Neural-network predictions for materials that may not exist (not simulated directly)

At the ML-r²SCAN with HSE06 band edges level, As at the Se position in Ge3 Rh2 Se3 (R-3) (in the growth that favours it most) (remark: further charges may be stable) shows a ΔHf (EF = E_VBM + Eg/2) of -0.23 eV. At the ML model of the study of a defect (r²SCAN+rVV10, against HSE06's band edges) level, interstitial H in CaBiSe2F (P4/nmm) (remark: further charges may be stable) shows a mid-gap defect formation energy in the most favourable chemical-potential limit of 0.76 eV. At the ML-r²SCAN+rVV10 with HSE06 band edges level, Ag on K's site in K6Na3GaSb4 (P63/mmc) (in the growth that favours it most) (remark: further charges may be stable) shows a ΔHf (EF = E_VBM + Eg/2) of 0.70 eV. According to an ML model of the study of a defect (r²SCAN, against HSE06's band edges, with one trapped carrier's self-interaction removed), an interstitial N atom in ordered Ga0.25Al1.75O3 (R-3) (remark: further charges may be stable) has a mid-gap defect formation energy in the most favourable chemical-potential limit of 7.64 eV. At the ML-r²SCAN with HSE06 band edges level, a Sn-on-Ca antisite in calcium tin oxide CaSnO3 (Pm-3m) (in the growth that favours it most) (remark: further charges may be stable) shows a ΔHf (EF = E_VBM + Eg/2) of -0.07 eV. At the ML-r²SCAN with HSE06 band edges level, C on O's site in Sr2GeO4 (P21/c) (in the growth that favours it most) (remark: further charges may be stable) shows a ΔHf (EF = E_VBM + Eg/2) of 3.79 eV. According to ML-r²SCAN with HSE06 band edges, N on P's site in Rb2GeP2 (Ibam) (in the growth that favours it most) (remark: further charges may be stable) has a ΔHf (EF = E_VBM + Eg/2) of 1.55 eV. According to an ML model of the study of a defect (r²SCAN, against HSE06's band edges, with one trapped carrier's self-interaction removed), an interstitial H atom in yttrium gallium garnet (Y3Ga5O12) (remark: further charges may be stable) has a mid-gap defect formation energy in the most favourable chemical-potential limit of 0.60 eV. At the ML-r²SCAN with HSE06 band edges level, Cu on Ba's site in Ba2Sn (Pnma) (in the growth that favours it most) (remark: further charges may be stable) shows a ΔHf (EF = E_VBM + Eg/2) of 1.46 eV. At the ML model of the study of a defect (r²SCAN+rVV10, against HSE06's band edges) level, an interstitial Mg atom in silver cadmium aluminum telluride AgCdAlTe3 (Cm) (remark: further charges may be stable) shows a mid-gap defect formation energy in the most favourable chemical-potential limit of 2.29 eV. At the ML-r²SCAN with HSE06 band edges level, F at the O position in sodium technetium oxide NaTcO4 (I41/a) (in the growth that favours it most) (remark: further charges may be stable) shows a ΔHf (EF = E_VBM + Eg/2) of 0.55 eV. According to ML-r²SCAN with HSE06 band edges, an In vacancy in bismuth indium telluride Bi2In4Te9 (P-3c1) (in the growth that favours it most) (remark: further charges may be stable) has a ΔHf (EF = E_VBM + Eg/2) of 0.76 eV. At the ML-r²SCAN with HSE06 band edges level, Mg at the Ga position in As3 Ga5 Se3 (Pmm2) (in the growth that favours it most) (remark: further charges may be stable) shows a ΔHf (EF = E_VBM + Eg/2) of 0.69 eV. At the ML-r²SCAN+rVV10 with HSE06 band edges level, an interstitial H atom in barium samarium copper sulfide BaSmCuS3 (Cmcm) (in the growth that favours it most) (remark: further charges may be stable) shows a ΔHf (EF = E_VBM + Eg/2) of 1.49 eV. At the ML model of the study of a defect (r²SCAN+rVV10, against HSE06's band edges) level, Hf at the Al position in silver aluminum sulfide AgAlS2 (Pna21) (remark: further charges may be stable) shows a mid-gap defect formation energy in the most favourable chemical-potential limit of 1.14 eV. At the ML-r²SCAN+rVV10 with HSE06 band edges level, a Bi self-interstitial in bismuth lithium telluride BiLiTe2 (P-421m) (in the growth that favours it most) (remark: further charges may be stable) shows a ΔHf (EF = E_VBM + Eg/2) of 1.28 eV. At the ML-r²SCAN with HSE06 band edges level, Pm at the Na position in Na2 Si1 Te4 Zn1 (I-4) (in the growth that favours it most) (remark: further charges may be stable) shows a ΔHf (EF = E_VBM + Eg/2) of 2.28 eV. At the ML model of the study of a defect (r²SCAN, against HSE06's band edges) level, Co at the Ge position in Ag6 Ge1 O8 S1 (I41/amd) (remark: further charges may be stable) shows a mid-gap defect formation energy in the most favourable chemical-potential limit of 1.27 eV. According to ML-r²SCAN+rVV10 with HSE06 band edges, Fe on Mg's site in AgMg2InSe4 (I-42m) (in the growth that favours it most) (remark: further charges may be stable) has a ΔHf (EF = E_VBM + Eg/2) of 0.30 eV. At the ML-r²SCAN+rVV10 with HSE06 band edges level, N at the Se position in tungsten selenide WSe2 (P63/mmc) (in the growth that favours it most) (remark: further charges may be stable) shows a ΔHf (EF = E_VBM + Eg/2) of 0.95 eV. According to an ML model of the study of a defect (r²SCAN+rVV10, against HSE06's band edges), an interstitial H atom in calcium zinc sulfide CaZn3S4 (P63/mmc) (remark: further charges may be stable) has a mid-gap defect formation energy in the most favourable chemical-potential limit of 1.64 eV. At the ML model of the study of a defect (r²SCAN, against HSE06's band edges, with one trapped carrier's self-interaction removed) level, Gd at the Zn position in zinc tin sulfide Zn2SnS4 (I-4) (remark: further charges may be stable) shows a mid-gap defect formation energy in the most favourable chemical-potential limit of 1.22 eV. At the ML-r²SCAN with HSE06 band edges level, Cu at the S position in platinum sulfide PtS (P42/m) (in the growth that favours it most) (remark: further charges may be stable) shows a ΔHf (EF = E_VBM + Eg/2) of 2.00 eV. At the ML model of the study of a defect (r²SCAN+rVV10, against HSE06's band edges, with one trapped carrier's self-interaction removed) level, P at the S position in cadmium zinc beryllium sulfide CdZn2BeS4 (I-42m) (remark: further charges may be stable) shows a mid-gap defect formation energy in the most favourable chemical-potential limit of 0.92 eV.